# Values estimated by a neural network for possibly hypothetical materials

[ML-r²SCAN] La-Ag-Zn compound La₆Ag₅Zn [Immm], (011)-oriented surface: surface energy = 0.89 J m⁻²
[ML-r²SCAN] BaSrH2F6 [C2/c]: average electron effective mass = 0.56 mₑ
[ML-r²SCAN] iron beryllium carbide (Fe₂BeC) [R3̄m]: predicted VBM–CBM gap = 0.00 eV
[ML-r²SCAN] ordered Zn₀.₅Cd₀.₅CuO₂ [P31m], Cu–Zn antisite pair, charge: 0: site-exchange energy for two neighboring atoms = 0.27 eV
[ML-r²SCAN+U] ruthenium aluminum vanadium fluoride (RuAlVF₆) [P312], at 300 K: lattice thermal conductivity without isotope scattering = 7.1 W/m·K
[ML-r²SCAN+rVV10] rubidium strontium bromide (Rb₆SrBr₈) [R3̄], (0001)-oriented surface: valence band maximum below the vacuum level = 6.02 eV
[ML-RPBE] Mg3Te4O11 [P-1], (-111) surface: DFT-RPBE adsorption energy E_ads of C = 4.70 eV
[ML-r²SCAN] La2Pd2Ga [P4/mbm], (201) surface: work function = 3.04 eV
[ML-r²SCAN] ZnSi3 [Pm-3m], (110) surface: surface energy = 0.56 J m⁻²
[ML-r²SCAN+rVV10] Zn2Sn2As3P [C2]: isotope-pure κ_ph at T = 300 K, averaged over directions (BTE, r2SCAN) = 19.3 W/m·K
[ML-r²SCAN+rVV10] amorphous Al₆Ge₄₆Si₄₈ (remark: a learned potential made the glass): elastic modulus (E) = 96 GPa
[ML-r²SCAN] Ho-Ti-Os-Pd compound Ho₃Ti₆OsPd₁₄ [R3̄m]: modulus of elasticity in shear = 54 GPa
[ML-r²SCAN+rVV10 with HSE06 band edges] Fm3̄m AgCl (100)/P6₃/mmc MoTe₂ (0001) stack: band offset VBM(AgCl) − VBM(MoTe₂) = -0.55 eV
[ML-r²SCAN] strontium sulfide (Sr₃S₈) [Immm]: predicted VBM–CBM gap = 1.20 eV
[ML-r²SCAN] amorphous Fe₁₅Nb₉B₆₄P₁₂ (remark: a learned potential made the glass): density (d) = 5.55 g/cm3
[ML-r²SCAN] Co-Rh-Al compound Co₂RhAl₃ [P4/mmm]: plasma energy ħω_p = 3.98 eV
[ML-HSE] manganese indium fluoride (MnInF₄) [P222₁]: predicted VBM–CBM gap = 3.09 eV
[ML-HSE] ordered ZnSn₀.₅Si₀.₅As₂ [I4̄], Sn on the Zn site (remark: further charges may be stable): donor level (+1/0) above E_v = 1.29 eV
[ML-r²SCAN] monoclinic zinc orthoborate: clamped-ion permittivity ε_∞ computed with the r2SCAN functional = 3.02
[ML-r²SCAN+rVV10] ZnSb₄Te₆Se [P3̄m1]: average electron effective mass = 0.189 mₑ
[ML-r²SCAN] CaIr on amorphous ZrO2 (remark: a learned potential made the glass; this method failed a lab check): effective work function (EWF) = 3.59 eV
[ML-r²SCAN] La-Hf-Rh compound LaHf₅Rh₄ [P4/mmm]: plasma energy ħω_p = 4.05 eV
[ML-r²SCAN] Mn3Fe9Si4 [Amm2], (001) surface: work function = 4.14 eV
[ML-HSE06 with spin–orbit coupling] interface of Al₀.₂₅Ga₀.₇₅As₀.₆₈₇₅P₀.₃₁₂₅ with ZnₓCd₁₋ₓS (x = 0.375) grown on InAs(001) (remark: this method failed a lab check): band offset VBM(Al₀.₂₅Ga₀.₇₅As₀.₆₈₇₅P₀.₃₁₂₅) − VBM(Zn₀.₃₇₅Cd₀.₆₂₅S) = 1.17 eV
[ML-r²SCAN+rVV10] P41212 SiO2(100) on Pm-3m PbTiO3(110), fit 2 (remark: this method failed a lab check): work of separation per unit area = 2.92 J m⁻²
[ML-r²SCAN+rVV10] barium zirconium selenide (BaZr₅Se₆) [C2/m]: plasma energy ħω_p = 3.03 eV
[ML-r²SCAN] C₂ONCl [P1̄]: hole eff. mass = 5.5 mₑ
[ML-r²SCAN] BaY₆C₆N₁₂O₄ [C2/c], (100)-oriented surface, from the bulk band edges: valence band maximum below the vacuum level = 5.66 eV
[an ML model of the study of adsorption in HSE06+D4 (starting from r²SCAN's structures)] CaPtSiO₅ [C2/c], (110)-oriented surface: hydrogen adsorption energy E_ads at the HSE06-D4 level = -1.99 eV
[ML-r²SCAN] Pd-Au-Sn compound Pd₅AuSn₂ [Pbam] (remark: without LO-TO splitting): ω_max(Γ) = 194 cm^-1
[ML-r²SCAN+rVV10] Mn₄H₃N₃O [Pna2₁]: enthalpy of formation = -0.63 eV atom⁻¹
[ML-r²SCAN] RuOs on a-SiO₂ (remark: a learned potential made the glass): work per unit area to separate the interface without relaxation = 0.88 J m⁻²